## Tl4SeS (C2/m)
ML-HSE06 results
estimated bandgap: 0.41 eV

## melt-quenched amorphous Si–N–H (78 at.% Si, 14 at.% N and 8 at.% H, 2.318 g/cc)
ML-r2SCAN results
remark: a learned potential made the glass
dielectric constant κ (static): 15.3

## P21/c LaTaO4(001)/P21/c BaO2H2(001) heterojunction, lattice match 2
ML-r2SCAN+rVV10 with HSE06 band edges results
valence band offset ΔE_v (positive if lower in BaO2H2): 0.35 eV

## Sr3BeO4 (Amm2)
ML-HSE06 results
estimated bandgap: 4.47 eV